Please note that all values here are machine-learned estimates of the indicated method's results, not actual calculations or measurements. Some random noise has been added.

Estimated interface segregation energy (lowest-energy interface site minus semiconductor bulk site) for a single N atom replacing Ge at the boundary between Ge (001) and a film of Pt (fcc) (remark: an idealized interface) (surrogate r²SCAN): about -2.02 eV.
For an interstitial Ta atom at the Si (111) face beneath a layer of Zn (remark: an idealized interface), the surrogate r²SCAN segregation energy (negative when the best interface site is more stable than a site inside the semiconductor) is -2.3 eV.
We report the surrogate r²SCAN segregation energy (minimum dopant energy over interface sites minus its energy within the semiconductor) for the Ag_i defect at an interface site in the EuSi2/Si (001) stack (remark: an idealized interface) as about -2.52 eV.
With the surrogate r²SCAN functional, the segregation energy (minimum dopant energy over interface sites minus its energy within the semiconductor) for C on the Si sublattice sitting between the Y5Ge3 (Mn5Si3 type) film and the Si (001) surface (remark: an idealized interface) works out to -0.5 eV.
For reference, the surrogate r²SCAN segregation energy (energy change on moving the dopant from inside the semiconductor to its most stable interface site) for Be on a host lattice site at the plane of contact between Be and Ge (110) (remark: an idealized interface) is -1.0 eV.
As for the TaN/Si (111) heterointerface hosting the Ti_i defect (remark: an idealized interface), the segregation energy (dopant energy at the best interface site minus that inside the semiconductor) with surrogate r²SCAN comes out at -2.0 eV.
Applied to the C interstitial placed at the Hf-on-SiGe (001) interface (remark: an idealized interface), surrogate r²SCAN gives the dopant segregation energy as -2.6 eV.
Using surrogate r²SCAN, we find that the interfacial segregation energy (energy at the preferred interface site, taking the semiconductor interior as zero) for Cr (bcc) on Si (001) with the Mn interstitial at the interface (remark: an idealized interface) is -2.2 eV.
The surrogate r²SCAN number for the segregation energy (best interface site versus semiconductor bulk, negative values favour pile-up) of Se on a host lattice site at the interface that Ge (001) forms with ZrGe2 (remark: an idealized interface) is -2.9 eV.
We report the surrogate r²SCAN interfacial segregation energy (energy at the preferred interface site, taking the semiconductor interior as zero) for the Ir2Si (Co2Si type)/Ge (111) interface with one Si atom in place of a host Ge atom (remark: an idealized interface) as about -0.8 eV.
If you need the interfacial dopant segregation energy for a substitutional Mg atom located at the Si (110)/Zr3Cu4Si2 (relaxed from COD 1539121) boundary (remark: an idealized interface), surrogate r²SCAN gives -2.77 eV.
